ML estimates for possibly hypothetical materials.

Compound, Functional, Remark, Unrelaxed work of separation [J/m²]
BeNi on amorphous Al2O3, ML-r2SCAN, a learned potential made the glass, 2.27
Ru3Ir on amorphous ZrO2, ML-r2SCAN, a learned potential made the glass, 2.13
Pt3Cu on amorphous SiO2, ML-r2SCAN, a learned potential made the glass, 0.54
HfTi on amorphous Al2O3, ML-r2SCAN, a learned potential made the glass, 4.12
Ag3Ru on amorphous HfSiO4, ML-r2SCAN, a learned potential made the glass, 0.32
PbZn on amorphous SiO2, ML-r2SCAN, a learned potential made the glass, 0.04
crystalline Mo3NbRe4 on amorphous ZrO2, ML-r2SCAN, a learned potential made the glass, 3.08
"AuZn on amorphous ZrO2, with 7 O/nm² at the interface", ML-r2SCAN, a learned potential made the glass, 3.69
Bi3Y on amorphous HfO2, ML-r2SCAN, a learned potential made the glass, 1.40
Os3Co on amorphous ZrO2, ML-r2SCAN, a learned potential made the glass, 2.29
Zr3Ru on amorphous HfSiO4, ML-r2SCAN, a learned potential made the glass, 2.62
"crystalline MoNb on amorphous HfO2, with 4.5 O/nm² at the interface", ML-r2SCAN, a learned potential made the glass, 2.86